Machine-learning estimates for materials that may not exist (not simulated directly).

At the ML-r2SCAN meta-GGA level, a (001)-oriented surface of CaCs₄O₁₂W₃ (space group P-1, triclinic) shows an ionization energy of 6.0 eV.

At the ML-r2SCAN meta-GGA level, a (31-3)-oriented surface of Be₂S₄Sr₉Te₇ (space group Cm, monoclinic) shows an ionization energy of 4.6 eV.

At the ML-r2SCAN meta-GGA level, a (31-3)-oriented surface of Fr₂SiTe₃ (space group C2/m, monoclinic) shows an ionization energy of 4.1 eV.

At the ML-r2SCAN meta-GGA level, a (011)-oriented surface of AsOP (space group I2₁2₁2₁, orthorhombic) shows an ionization energy of 5.9 eV.

According to ML-r2SCAN+rVV10, the (11-2) surface of Sc2MgHfS6 (space group P21/c) has an ionization energy of 6.4 eV.

According to ML-r2SCAN+D4, a (001)-oriented surface of PSbSe₃ (space group Pnma, orthorhombic) has an ionization energy of 5.2 eV.

According to ML-r2SCAN meta-GGA, a (131)-oriented surface of Ag₂F₂₅K₃Li₂Na₃Tl₅ (space group C2/c, monoclinic) has an ionization energy of 6.2 eV.

At the ML-r2SCAN meta-GGA level, a (011)-oriented surface of As₃LaZn₃ (space group Pnma, orthorhombic) shows an ionization energy of 4.5 eV.

According to ML-r2SCAN+rVV10, a (102)-oriented surface of S₂SeTeZn₄ (space group I-42m, tetragonal) has an ionization energy of 5.9 eV.

At the ML-r2SCAN meta-GGA level, a (131)-oriented surface of Hf₂LiN₃ (space group C2/m, monoclinic) shows an ionization energy of 4.3 eV.

At the ML-r2SCAN+rVV10 level, the (001) surface of MgScInSe4 (space group P2/c) shows an ionization energy of 6.2 eV.

At the ML-r2SCAN+rVV10 level, a (001)-oriented surface of AsSeSi (space group C2, monoclinic) shows an ionization energy of 5.6 eV.

According to ML-r2SCAN meta-GGA, the (100) surface of Na4ZnW3O12 (space group P212121) has an ionization energy of 6.2 eV.

According to ML-r2SCAN+rVV10, the (111) surface of CaY2Se4 (space group P2/m) has an ionization energy of 5.4 eV.

At the ML-r2SCAN meta-GGA level, a (01-12)-oriented surface of CrLiS₂ (space group R-3m, rhombohedral) shows an ionization energy of 5.6 eV.

At the ML-r2SCAN+rVV10 level, a (010)-oriented surface of H₂₀N₈O₂P₂₄S₁₆ (space group P-1, triclinic) shows an ionization energy of 5.7 eV.

At the ML-GGA-PBEsol level, a (112)-oriented surface of O₄PbSi (space group Cmcm, orthorhombic) shows an ionization energy of 7.6 eV.

According to ML-r2SCAN+rVV10, a (100)-oriented surface of lacunar spinel GeS₈V₄ has an ionization energy of 5.3 eV.

According to ML-r2SCAN meta-GGA, a (100)-oriented surface of Cs₂S₄Zn₃ (space group P4₂/mbc, tetragonal) has an ionization energy of 4.7 eV.

According to ML-r2SCAN meta-GGA, a (110)-oriented surface of F₇PSi (space group P2₁3, cubic) has an ionization energy of 8.5 eV.

At the ML-r2SCAN meta-GGA level, a (001)-oriented surface of AgAlTe₂ (space group I-42m, tetragonal) shows an ionization energy of 5.4 eV.

According to ML-r2SCAN+rVV10, a (01-11)-oriented surface of PoSeTe (space group P3m1, trigonal) has an ionization energy of 5.2 eV.

At the ML-r2SCAN meta-GGA level, a (11-1)-oriented surface of Cs₂O₁₃Ti₆ (space group C2/m, monoclinic) shows an ionization energy of 5.9 eV.

According to ML-r2SCAN+rVV10, a (001)-oriented surface of Bi₄STe₅ (space group C2/m, monoclinic) has an ionization energy of 5.5 eV.

At the ML-r2SCAN meta-GGA level, a (10-11)-oriented surface of CaO₆Ta₂ (space group P-31m, trigonal) shows an ionization energy of 7.6 eV.

At the ML-r2SCAN meta-GGA level, a (110)-oriented surface of CuInSiTe₄ (space group I-4, tetragonal) shows an ionization energy of 5.3 eV.

At the ML-r2SCAN meta-GGA level, a (112)-oriented surface of AmCs₄O₅ (space group I4, tetragonal) shows an ionization energy of 2.4 eV.

At the ML-r2SCAN+rVV10 level, the (010) surface of VN3S2Br2 (space group P-1) shows an ionization energy of 6.3 eV.

According to ML-r2SCAN+rVV10, a (110)-oriented surface of stannite Ag₂S₄SnZn has an ionization energy of 6.1 eV.

At the ML-r2SCAN+rVV10 level, the (01-11) surface of CaMg2N2 (space group P-3m1) shows an ionization energy of 3.3 eV.

At the ML-r2SCAN+rVV10 level, a (10-4)-oriented surface of Bi₂HfS₆Sn (space group P2/m, monoclinic) shows an ionization energy of 5.4 eV.

According to ML-r2SCAN meta-GGA, the (01-18) surface of Na6MoO6 (space group R-3) has an ionization energy of 3.6 eV.